Estimated by a model fitted to DFT

ML-predicted r2SCAN+rVV10 predicts that an Imm2 Cu2SnTe3 (010)/P6_3/m Si3N4 (11-20) stack (remark: this method failed a lab check: work of separation) has a work of separation W_sep of 1.1 J/m². ML-predicted r2SCAN+rVV10 predicts that an I-42d AgInSe2 (101)/Fm-3m RbCl (110) stack has a work of separation W_sep of 0.4 J/m².